Neural-network predictions for real and hypothetical materials (not first-principles results).

## Ru(0001)/CaSnO3(001)
ML-r2SCAN+rVV10 with HSE06 band edges results
φBn: 0.74 eV

## InP/ZnSTe (56.25% Te) on In0.3125Al0.6875As(110)
ML-HSE06 with spin–orbit coupling results
remark: this method failed a lab check
valence-band offset (InP minus ZnS0.4375Te0.5625): 0.06 eV

## stack with a mixed oxide of zirconium (75%) and silver (25%) between amorphous SiO2 and amorphous HfO2
ML-r2SCAN meta-GGA results
remark: a learned potential made the glass; this method failed a lab check; the HfO2 is largely crystalline
gate threshold voltage shift: -0.425 V

## Ca2WC2(0 1 0) slab [#62]
ML-DFT (PBEsol) results
surface formation energy: 1.09 J/m2